Machine-learning estimates for known or invented materials:

Na7Sr7Be3P9(120) slab (P21)
functional: ML-r²SCAN
ionization potential (IP): 2.85 eV

MnZn6Cu2Ni3Pt2(120) slab (Pmn21)
functional: ML-r²SCAN
E_vac − EF: 4.65 eV

crystalline Ni3Mo on amorphous HfO2
functional: ML-r²SCAN
remark: a learned potential made the glass; this method failed a lab check
effective gate work function φm,eff: 4.37 eV

Gd3NbO7 (C2221)
functional: ML-PBEsol
remark: without LO-TO splitting
maximum zone-center phonon frequency (no LO-TO splitting): 841 1/cm

CeZnF6 (R-3)
functional: ML-HSE06
predicted electronic band gap: 4.46 eV

amorphous In79Si21 oxide
functional: ML-r2SCAN+rVV10
remark: a learned potential made the glass
ΔEf: -2.06 eV/atom

pyrite-type zinc(II) fluoride(111) slab, from the bulk band edges
functional: ML-HSE06
ionization potential (IP): 10.27 eV

LiTlFe4O8 (F-43m), evaluated at temperature T = 300 K
functional: ML-r2SCAN+U+rVV10
isotopically pure κph: 8.3 W/(m K)

amorphous SiO2/HfO2 with an oxide layer of 75% Ce and 25% Y
functional: ML-r²SCAN
remark: a learned potential made the glass; this method failed a lab check; the HfO2 is largely crystalline
Vth change: -0.459 V

Gd2Zn2O5 (P2/m)
functional: ML-r²SCAN
shear modulus G: 46.5 GPa

Zn5Al(11-21) slab (P-62m)
functional: ML-r²SCAN
surface energy γ: 0.67 J m-2

TmRhSi (Pnma)
functional: ML-r²SCAN
shear modulus G: 73 GPa

O7H3Cl2N (C2/m)
functional: ML-r2SCAN+rVV10
hole effective mass mh*: 8.6 m_e

Ga2AsP (I-42d), arsenic–gallium anti-site defect pair, charge: 0
functional: ML-r²SCAN
energy cost of swapping two nearby atoms: 2.89 eV

Cs2GeTe3 (C2/m)
functional: ML-HSE06
predicted electronic band gap: 1.45 eV

zinc metaborate (ZnB2O4) (C2/c)
functional: ML-r2SCAN+rVV10
static relative permittivity: 9.6

RuAl (110)/Ti5Si3 (10−10) interface
functional: ML-r2SCAN+rVV10
remark: this method failed a lab check
reversible work per unit area to separate the interface into two free surfaces: 4.34 J m-2

Ti2NbVGa2O12 (P4/n)
functional: ML-r²SCAN
shear modulus G: 76 GPa

TaMoSe2S2 (P2/c)
functional: ML-r2SCAN+rVV10
free-carrier plasma frequency: 1.91 eV

monolayer BiOI on Mg(10-10)
functional: ML-r2SCAN+rVV10 with HSE06 band edges
remark: this method failed a lab check
electron injection barrier: -0.68 eV

amorphous GaSiTe (atomic ratio Ga:Si:Te = 34:9:57)
functional: ML-r²SCAN
remark: a learned potential made the glass
static dielectric constant ε0: 14.1

BaCdSb2 (Pnma)
functional: ML-r2SCAN+rVV10
free-carrier plasma frequency: 0.80 eV

rhombohedral MoS2 (0001)/cubic BaSnO3 (100) stack
functional: ML-r2SCAN+rVV10 with HSE06 band edges
ΔEv (film relative to the substrate): 0.89 eV

Sc4RhCu2Al (R-3m), aluminum–rhodium anti-site defect pair, charge: 0
functional: ML-r²SCAN
energy cost of swapping two nearby atoms: 0.11 eV

ScNi2/diamond (111) stack
functional: ML-r2SCAN with HSE06 band edges
remark: this method failed a lab check
electron injection barrier: 4.06 eV

Bi2AsTe3 (P-3m1)
functional: ML-r2SCAN+D4
predicted electronic band gap: 0.00 eV

MgSc2HfO6 (P2), neutral Hf vacancy, Hf-rich
functional: ML-r²SCAN
ΔEf: 16.13 eV

amorphous Si–Sr–Ti–Mg–O (23.4 at.% Si, 6.6 at.% Sr, 3.6 at.% Ti, 2.9 at.% Mg and 63.5 at.% O)
functional: an ML model of a learned potential
density: 2.82 g/cc

LiFeTi2O6 (R3), at 300 K
functional: ML-r2SCAN+U
isotopically pure κph: 6.6 W/(m K)

TiVSi (P4/nmm)
functional: ML-r2SCAN, quasi-harmonic to first order
average linear CTE at room temperature (r2SCAN): 7.1 ×10⁻⁶ K⁻¹

1L HfSe2/TiSe2
functional: ML-r2SCAN+rVV10 with HSE06 band edges
remark: this method failed a lab check
electron injection barrier: 0.66 eV

MnFe7Se8S(100) slab (P4/mcc), from the bulk band edges
functional: ML-r²SCAN
ionization potential (IP): 5.54 eV